crystal & symmetry & system & method & RPBE adsorption energy of N [eV] \\
\hline
Ti$_3$WC$_4$ & R$\bar{3}$m, no. 166 & (01$\bar{1}$8) face & ML-RPBE & 0.16 \\